Estimates for ideal, clean interfaces

Task: estimate the ML-estimated r2SCAN+rVV10 result for a film of fcc Pb (100) on orthorhombic CaAg (111).
Answer: work of separation 1.18 J m⁻²

Q: What does ML-estimated r2SCAN+rVV10 give for a film of trigonal SrMg2As2 (10-11) on tetragonal BaMoO4 (101)?
A: The work of separation is 0.6 J m⁻².

Q: What does ML-estimated r2SCAN+rVV10 give for P63/mmc Cd(10-11) on I4/mmm ZrAl3(001)?
A: The work of separation is 1.89 J m⁻².

Task: estimate the ML-estimated r2SCAN+rVV10 result for a film of hexagonal Ti2GaC (0001) on cubic Fe (110).
Answer: work of separation 4.9 J m⁻²

Task: estimate the ML-estimated r2SCAN+rVV10 result for Co(0001) on SnO(001) (litharge structure) (remark: this method failed a lab check: a work of adhesion's change between two substrates).
Answer: work of separation 1.81 J m⁻²

Task: estimate the ML-estimated r2SCAN+rVV10 result for a film of tetragonal BaMoO4 (112) on rhombohedral AlF3 (01-12).
Answer: work of separation 1.03 J m⁻²

Q: What does ML-estimated r2SCAN+rVV10 give for Ta (110) in contact with Mo2N (101) (remark: this method has passed no lab check, and failed one on pairs that react)?
A: The work of separation is 4.94 J m⁻².

Task: estimate the ML-estimated r2SCAN+rVV10 result for Ag (111) in contact with NaCl (001) (remark: this method failed a lab check: a work of adhesion's change between two substrates).
Answer: work of separation 0.38 J m⁻²